Approximate values from a learned model for possibly hypothetical materials (not first-principles results):

[ML-r2SCAN with HSE06 band edges] CdMg3O4 [Cm], Cd vacancy (remark: further charges may be stable): trap level Et − Ev (+/0) = 0.8 eV
[ML-DFT (r2SCAN)] amorphous B46La28K26 oxynitride with 17% N (remark: a learned potential made the glass): ε(0) = 12
[ML-r2SCAN+rVV10] interface between Pd(111) and PtSi(111) (MnP structure) (remark: this method failed a lab check): work of separation W_sep = 3.6 J m⁻²
[ML-hybrid DFT (HSE06)] Nd2TeO6 [P212121] (remark: 4f levels left out): predicted bandgap = 5.1 eV